{"compound": "orthorhombic CsTe2O6", "space_group": "Cmmm", "method": "ML-r²SCAN", "E_f [eV per atom]": -1.2}
{"compound": "Sn(100)–cubic perovskite-structured SrVO3(110) interface", "method": "ML-r2SCAN+rVV10", "remark": "this method failed a lab check", "interface separation energy [J/m^2]": 0.6}
{"compound": "single-layer PtTe2 on a Ru(10-10) electrode", "method": "ML-r2SCAN+rVV10", "unrelaxed work of adhesion [J/m^2]": 2.3}
{"compound": "cubic ScTmCu2", "space_group": "Fm-3m", "method": "ML-r²SCAN", "bulk resistivity at room temperature [micro-ohm cm]": 20}
{"compound": "K3Rh3NpS8", "space_group": "Cc", "system": "O on S's site, in the growth that favours it most", "method": "ML-r2SCAN+rVV10 with HSE06 band edges", "remark": "further charges may be stable", "defect formation energy with EF halfway between the VBM and CBM [eV]": 1.0}
{"compound": "cubic Cu3NbTe4", "space_group": "P-43m", "system": "interstitial hydrogen", "method": "ML-DD-RSH-CAM", "remark": "further charges may be stable", "trap level Et − Ev (-/0) [eV]": 0.9}
{"compound": "Fm-3m RbCl(100) on I41md NbP(001), fit 2", "method": "ML-r2SCAN+rVV10", "remark": "this method failed a lab check", "work of separation per unit area [J/m^2]": 0.8}
{"compound": "bilayer AlTe", "method": "ML-r2SCAN+rVV10", "remark": "this method failed a lab check", "separation energy per unit area [J/m^2]": 0.21}